Compound; Symmetry; System; Functional; Remark; Result
Mn2FePO6; No. 146; at T = 300 K; ML-r2SCAN+U; -; isotope-pure lattice thermal conductivity (LTC) 5.6 W m⁻¹ K⁻¹
melt-quenched amorphous silicon gallium oxynitride (Si0.8Ga0.2O0.2N1.133); -; -; ML-r2SCAN+rVV10; a learned potential made the glass; ΔE_f -1.21 eV/atom
ZnSe(110) (F-43m) with a BaWO4(001) (I41/a) overlayer; -; -; ML-r2SCAN+rVV10 with HSE06 band edges; -; valence band step from the substrate to the film -2.86 eV
Tm2OSe2; No. 36; -; ML-r2SCAN; -; hole effective mass m_h* 0.69 m_e